Machine-learning estimates, not calculations

We ran ML-r2SCAN+rVV10 on Pmmn Cu3Sn(021) on R3m NiS(11-20) and found that its interface separation energy is 1.46 J/m2.
When YH2 (110) grown on Ca2Al2O5 (010) is calculated with ML-r2SCAN+rVV10 (remark: this method failed a lab check: work of separation), the interface separation energy is 1.67 J/m2.